Machine-learning estimates, not calculations

estimated HSE06 gives the Cl-on-C substitution directly beside one Se atom in place of a host C atom in 4H-SiC (remark: shallow levels aren't counted) a charge transition level (+4/+3) below the conduction band minimum of 2.03 eV.

surrogate HSE06 gives Sr at a site normally held by Al and one C atom in place of a host O atom on neighbouring sites in theta-Al2O3 (C2/m) (remark: shallow levels aren't counted) an energy of the +4/+3 transition below the conduction band bottom of 5.66 eV.

estimated HSE06 predicts that a complex of substitutional C on the Mg site and Ti at a site normally held by Mg at nearest-neighbour separation in rock-salt MgO (remark: shallow levels aren't counted) has a CBM-referenced depth of ε(0/-1) of 1.32 eV.

ML-estimated HSE06 predicts that Ca on the Sn sublattice directly beside Mo substituting for Sn in tetragonal rutile SnO2 (remark: shallow levels aren't counted) has a ε(+2/+1) measured down from the conduction band edge of 2.77 eV.

ML-predicted HSE06 gives the In_Ga substitutional defect adjacent to C substituting for Ga in zinc-blende GaP (F-43m) (remark: shallow levels aren't counted) a +1/0 transition level relative to the CBM (downward) of 0.67 eV.

estimated HSE06 gives a complex of a Cl atom occupying an O site and a Re_Ga substitution in β-Ga2O3 (remark: shallow levels aren't counted) a ε(+4/+3) measured down from the conduction band edge of 3.02 eV.

ML-HSE06 predicts that a nearest-neighbor pair of a F interstitial and substitutional C on the N sublattice in wurtzite GaN (remark: shallow levels aren't counted) has a +2/0 thermodynamic level below the CBM of 2.28 eV.

estimated HSE06 gives a complex of Br at an O site and the Ti vacancy in anatase TiO2 (remark: shallow levels aren't counted) a -1/-3 thermodynamic level below the CBM of 1.77 eV.

estimated HSE06 predicts that a nearest-neighbor pair of a Cu interstitial and a Mg_Si substitution in diamond cubic Si (Fd-3m) (remark: shallow levels aren't counted) has a charge transition level (+1/0) below the conduction band minimum of 0.93 eV.

estimated HSE06 gives a silicon atom occupying an oxygen site next to an extra, interstitial sodium atom in α-SnO (remark: shallow levels aren't counted) an energy of the +5/+1 transition below the conduction band bottom of 0.53 eV.

ML-HSE06 gives the Li_B-O_i complex in zinc-blende BAs (remark: shallow levels aren't counted) a charge transition level (-1/-2) below the conduction band minimum of 0.65 eV.

surrogate HSE06 predicts that a complex of substitutional cadmium on the boron sublattice and a fluorine atom at an interstitial site in h-BN (remark: shallow levels aren't counted) has a distance of the +1/0 level below the conduction band of 4.95 eV.

estimated HSE06 gives the Na_Si-O_i pair in α-quartz SiO2 (remark: shallow levels aren't counted) a transition level below conduction band (+1/0) of 6.32 eV.

ML-predicted HSE06 predicts that P on La's site next to interstitial Cu in hexagonal La2O3 (P-3m1) (remark: shallow levels aren't counted) has a charge transition level (+1/-1) below the conduction band minimum of 1.22 eV.

estimated HSE06 predicts that a missing P atom beside La on the In site in zinc-blende InP (remark: shallow levels aren't counted) has a CBM-referenced depth of ε(+3/+1) of 1.18 eV.

estimated HSE06 gives the nearest-neighbour configuration of Ge substituting for Sr and substitutional Sc on the Ti site in tetragonal SrTiO3 (remark: shallow levels aren't counted) a transition level below conduction band (+1/-1) of 1.04 eV.

ML-HSE06 gives substitutional La on the Hf sublattice next to an extra, interstitial N atom in monoclinic HfO2 (P21/c) (remark: shallow levels aren't counted) an energy of the +1/0 transition below the conduction band bottom of 3.56 eV.

ML-HSE06 predicts that Cd substituting for Ca paired with an In atom occupying a Ca site in fluorite CaF2 (remark: shallow levels aren't counted) has a transition level below conduction band (-1/-3) of 0.64 eV.

surrogate HSE06 gives the first-neighbour pair formed by C at an interstitial site and substitutional Zn on the W site in 2H-WSe2 (remark: shallow levels aren't counted) an energy of the -1/-2 transition below the conduction band bottom of 0.45 eV.

estimated HSE06 gives Sc substituting for In as a nearest neighbour of a single Sc atom replacing In in bixbyite In2O3 (Ia-3) (remark: shallow levels aren't counted) a depth of the +1/0 level below the CBM of 2.09 eV.

surrogate HSE06 predicts that a Se_O substitution paired with substitutional Zn on the Sc sublattice in bixbyite Sc2O3 (remark: shallow levels aren't counted) has a transition level below conduction band (+1/-1) of 3.63 eV.

surrogate HSE06 predicts that zinc in place of one zirconium atom beside fluorine in place of one oxygen atom in monoclinic ZrO2 (remark: shallow levels aren't counted) has a +1/-1 transition level relative to the CBM (downward) of 4.24 eV.